Machine-learning estimates, not calculations

Q: What does estimated r2SCAN+rVV10 give for the interface between Pd(001) and MgF$_2$(100) (rutile type) (remark: this method failed a lab check: a work of adhesion's change between two substrates)?
A: The work of separation is 0.4 J/m^2.

Q: What does estimated r2SCAN+rVV10 give for tetragonal WSi$_2$(110) deposited on cubic Co$_2$MnSi(111)?
A: The work of separation is 4.2 J/m^2.